Estimates from a network trained on simulations for known or invented materials.

monoclinic F6 P6 S6 (No. 14); ML-r2SCAN+rVV10; estimated band gap: 2.7 eV